Machine-learning estimates for possibly hypothetical materials (not first-principles results):

compound  space group  method  remark  result
Sr15Cr3MoO27  C2/m  ML-r²SCAN+U  without LO-TO splitting  highest phonon wavenumber at q = 0 (without LO–TO splitting) 808 1/cm
Ge/MgS1−xTex (x = 0.125) heterostructure, coherently strained to (110)-oriented GaAs  -  ML-HSE06 + spin-orbit coupling  this method failed a lab check  valence band offset (Ge relative to MgS0.875Te0.125) 2.26 eV